Machine-learning estimates for materials that may not exist (not first-principles results)

compound	symmetry	case	functional	remark	result
BaHf2O5	C2/m	Dy on Hf's site	ML-r2SCAN with HSE06 band edges	further charges may be stable; 4f levels left out	transition level above valence band (0/-1) 0.9 eV
Mg2Y on β-Ga2O3(-201)	-	-	ML-r2SCAN meta-GGA	-	interface energy -5.9 J/m²
Ga2MoSbO8	Cmmm	-	ML-r2SCAN+U	-	bulk modulus 226 GPa
Ge(SeO3)2	Pa-3, no. 205	nitrogen substitutional on oxygen, in the growth that favours it most	ML-r2SCAN with HSE06 band edges	further charges may be stable	formation energy with Fermi level in mid gap 4.2 eV
melt-quenched amorphous Si–Al–Bi–O (17.2 at.% Si, 16.1 at.% Al, 3.3 at.% Bi and 63.4 at.% O)	-	-	ML-r2SCAN meta-GGA	a learned potential made the glass	static dielectric constant 6.6
Ge3SrSn2O6	C2, no. 5	-	ML-HSE06 hybrid DFT	-	estimated band gap 1.8 eV
stack of two GaAuTe monolayers	-	-	ML-r2SCAN+rVV10	this method failed a lab check	work of separation 0.34 J/m²
ZrNb2Cu3GeO12	P-1, no. 2	-	ML-r2SCAN+U	-	mean electron mass 7 m_e